{"formula": "Ti2CoAu", "sg": "P4/nmm", "xc": "ML-DFT (r2SCAN)", "electronic DOS g(EF) [per eV per atom]": 0.66}
{"formula": "BaCoMnO6", "sg": "P312", "xc": "ML-r2SCAN+U", "C12 [GPa]": 110}
{"formula": "YBiS3", "sg": "Pna21", "xc": "ML-DFT (r2SCAN)", "C12 [GPa]": 35}
{"formula": "Zr2Gd3", "sg": "P4/m", "xc": "ML-DFT (r2SCAN)", "T_lum (film thickness 10 nm) [%]": 24.6}